Machine-learning estimates (not calculations):

Q: What does ML-r²SCAN give for a neutral oxygen vacancy (VO) in orthorhombic strontium zincate (Pmc2₁) (O-rich)?
A: The defect formation energy is 4.52 eV.

Q: What does ML-r²SCAN give for a neutral oxygen vacancy (VO) in orthorhombic Ga₃P₂H₈N₂O₈F₅ (Cmm2) (O-rich)?
A: The defect formation energy is 4.07 eV.